Values estimated by a neural network for possibly hypothetical materials (not simulated directly).

Pd2 Rh1 Ti1 (P4/mmm) / ML-r2SCAN / interband ε2 (3 eV) 24.5
Au1 Fe2 Hf1 (P4/mmm) / ML-r2SCAN / states at Fermi level with spin-orbit coupling 0.511 per eV per atom